Read every value below as a machine-learned estimate of what the stated method would give, not as a calculation or measurement. Some random noise has been added.

Note that the ML-estimated DFT-r2SCAN interfacial work of separation (both surfaces relaxed, impurity retained by the one that binds it more strongly) for the TiAl(101)/polar orthorhombic hafnia-type HfO₂(110) interface after the addition of hydrogen at an areal density of 6.2 nm^-2 (remark: not checked against measurements) is 1.1 J m⁻².
The work of separation after relaxation for the interface between Ag(111) and B-terminated TaB₂(0001) containing 0.67 ML of oxygen (remark: this method has passed no lab check, and failed one on pairs that react), according to ML-estimated r2SCAN+rVV10, is 1.4 J m⁻².
For the Ag(111)/baddeleyite-type ZrO₂(1̄11) interface after the addition of 3.8e14 atoms/cm² of boron (remark: not checked against measurements), the relaxed work of separation (cost per unit area of detaching the film, with the impurity on the more favourable face) at the ML-estimated DFT-r2SCAN level of theory is 0.5 J m⁻².
Question: For an interface holding oxygen at a coverage of 0.56 ML between In(101) and NbSi₂(0001) (remark: not checked against measurements), what is the relaxed work of separation (cost per unit area of detaching the film, with the impurity on the more favourable face) in ML-estimated DFT-r2SCAN? Answer: 0.81 J m⁻².
The ML-estimated r2SCAN+rVV10 number for the relaxed film-substrate work of separation of the TiN(001)/HfSi(111) junction incorporating 12.4 atoms of boron per square nanometre (remark: this method has passed no lab check, and failed one on pairs that react) is about 1.5 J m⁻².
For Ru(0001) on baddeleyite-type HfO₂(001) with 2.5 nitrogen atoms per square nanometre between them (remark: not checked against measurements), we find the ML-estimated DFT-r2SCAN relaxed work of separation (impurity left on the energetically preferred surface) to be 1.29 J m⁻².
We report the ML-estimated r2SCAN+rVV10 film-substrate work of separation (including relaxation, with the impurity remaining on the surface where it is more stable) for Cu(001) deposited over manganese impurities at 3.9e14 cm⁻² on W₅Si₃(101) (remark: this method has passed no lab check, and failed one on pairs that react) as 3.6 J m⁻².
The ML-estimated r2SCAN+rVV10 prediction for the relaxed work of separation of Sn(100) in contact with Pd₂Si(112̄1) across an interface containing 7.5e14 atoms/cm² of carbon (remark: this method has passed no lab check, and failed one on pairs that react) is 1.7 J m⁻².
What does ML-estimated DFT-r2SCAN give for the work of separation (relaxed separated slabs minus the joined interface, per unit area, with the impurity on its preferred side) of Ag(111) in contact with YF₃(001) across an interface containing chlorine impurities at 8.0e14 cm⁻² (remark: not checked against measurements)? 0.1 J m⁻².
System: Zr(0001) on Ti-terminated TiB₂(0001) with 1.3e15 nitrogen atoms per square centimetre between them (remark: not checked against measurements); functional: ML-estimated DFT-r2SCAN; relaxed adhesion energy (work per area to split the interface, minimized over which surface keeps the impurity): about 4.0 J m⁻².
ML-estimated DFT-r2SCAN | the Pt(001)/PdCoO₂(011̄2) interface with a sheet density of 1.0e15 boron atoms per cm² (remark: not checked against measurements) | work of separation | about 1.9 J m⁻²
